Machine-learning estimates, not calculations

We ran ML-predicted r2SCAN on Sr atom at an interstitial site in charge state +2 in ZnTe (space group F-43m) (zinc-blende) and found that its long-range migration barrier is 1.3 eV.

We ran ML-estimated HSE06 on substitutional Ge on the B sublattice beside a B_N substitution in h-BN and found that its energy released by the reaction B_N(-1) + Ge_B(0) → B_N–Ge_B(-1) is 2.97 eV.

We ran estimated HSE06 on Ba on Si's site next to a vacancy of Hf in HfSiO4 (space group I41/amd) and found that its defect-pair binding energy for Ba_Si(0) + v_Hf(-2) → Ba_Si–v_Hf(-2) is 3.99 eV.

We ran ML-estimated HSE06 on one Se atom in place of a host C atom and one Cu atom in an interstitial position on neighbouring sites in C (space group Fd-3m) (remark: shallow levels aren't counted) and found that its transition level above valence band (+1/0) is 3.77 eV.